Learned estimates of DFT results for possibly hypothetical materials (not first-principles results)

We ran ML-r²SCAN on Th2Ni5B4 (C2/m) and found that its free-carrier plasma frequency is 2.91 eV.
When the (110) surface of Mg3Mn3V4O16 (C2221) is calculated with ML-r2SCAN+U, the IP is 5.85 eV.
We ran ML-r²SCAN on Ti4ZnN (Cmcm) and found that its heat of formation is -0.79 eV per atom.
We ran ML-HSE on AgSc5S8 (F-43m) and found that its ε_∞ is 6.00.